Estimated by a model fitted to DFT

Within estimated r2SCAN+rVV10, an orthorhombic KNbO₃(100)/rhombohedral CuInO₂(112̄0) stack is found to have an ideal work of separation (W_sep) of 0.56 J m⁻².
an orthorhombic PtSi(101)/rhombohedral LaCuO₂(011̄2) stack was studied in estimated r2SCAN+rVV10 (remark: this method failed a lab check: work of separation), where its ideal work of separation (W_sep) equals 1.21 J m⁻².
an orthorhombic Sr₃P₄(100)/orthorhombic Sr₃Sn₂O₇(100) stack was studied in estimated r2SCAN+rVV10, where its ideal work of separation (W_sep) equals 0.64 J m⁻².
Within estimated r2SCAN+rVV10, Pm-3m PrCd(110) on I4/mmm TiH2(101) is found to have an ideal work of separation (W_sep) of 1.66 J m⁻².
rock salt-type NaCl(001) covered by Tl(0001) was studied in estimated r2SCAN+rVV10 (remark: this method failed a lab check: a work of adhesion's change between two substrates), where its separation work equals 0.3 J m⁻².
I-4 Zr3Te(100) on I-42d ZnSiAs2(100) was studied in estimated r2SCAN+rVV10 (remark: this method failed a lab check: work of separation), where its ideal work of separation (W_sep) equals 2.54 J m⁻².
a tetragonal TaMoN(001)/cubic FeCo(110) stack was studied in estimated r2SCAN+rVV10, where its ideal work of separation (W_sep) equals 2.4 J m⁻².
rock salt-type KBr(001) covered by Ni(001) was studied in estimated r2SCAN+rVV10 (remark: this method failed a lab check: a work of adhesion's change between two substrates), where its separation work equals 0.53 J m⁻².